Estimates for ideal, clean interfaces

{"formula": "film of cubic YPtSb (100) on tetragonal AgAlTe2 (101)", "xc": "ML-estimated r2SCAN+rVV10", "work per unit area to separate the interface into two free surfaces [J/m2]": 1.09}
{"formula": "I4/mmm La2BiO2(101) on F-43m GaP(100)", "xc": "ML-estimated r2SCAN+rVV10", "remark": "this method failed a lab check: work of separation", "work per unit area to separate the interface into two free surfaces [J/m2]": 1.1}
{"formula": "film of cubic SmRh (100) on cubic MgPd (110)", "xc": "ML-estimated r2SCAN+rVV10", "work per unit area to separate the interface into two free surfaces [J/m2]": 2.87}
{"formula": "Pnma Co2Si(001) on Im-3m Nb(100)", "xc": "ML-estimated r2SCAN+rVV10", "work per unit area to separate the interface into two free surfaces [J/m2]": 4.44}
{"formula": "Pm-3m CoGa(110) on P-4m2 Si3Ge(112) [diamond structure (110)]", "xc": "ML-estimated r2SCAN+rVV10", "remark": "this method failed a lab check: work of separation", "work per unit area to separate the interface into two free surfaces [J/m2]": 2.55}
{"formula": "film of cubic Ti3AlC (100) on cubic Na (111)", "xc": "ML-estimated r2SCAN+rVV10", "work per unit area to separate the interface into two free surfaces [J/m2]": 0.95}
{"formula": "Pm-3m ScRh3(111) on R-3c Ga2O3(0001)", "xc": "ML-estimated r2SCAN+rVV10", "remark": "this method failed a lab check: work of separation", "work per unit area to separate the interface into two free surfaces [J/m2]": 2.29}
{"formula": "Im-3m Ir3Ge7(100) on Pm-3m PaIr3(100)", "xc": "ML-estimated r2SCAN+rVV10", "work per unit area to separate the interface into two free surfaces [J/m2]": 4.05}
{"formula": "film of trigonal BeF2 (10-11) on hexagonal Na3Sb (0001)", "xc": "ML-estimated r2SCAN+rVV10", "work per unit area to separate the interface into two free surfaces [J/m2]": 0.68}
{"formula": "film of cubic V (110) on hexagonal Tl (0001)", "xc": "ML-estimated r2SCAN+rVV10", "work per unit area to separate the interface into two free surfaces [J/m2]": 2.14}
{"formula": "Im-3m Cs(110) on Pm-3m Ca3BiN(110)", "xc": "ML-estimated r2SCAN+rVV10", "remark": "this method failed a lab check: work of separation", "work per unit area to separate the interface into two free surfaces [J/m2]": 0.3}
{"formula": "Co(0001) on SrMoO4(112) (scheelite structure)", "xc": "ML-estimated r2SCAN+rVV10", "remark": "this method failed a lab check: a work of adhesion's change between two substrates", "reversible work per unit area to separate the interface into two free surfaces [J/m2]": 0.8}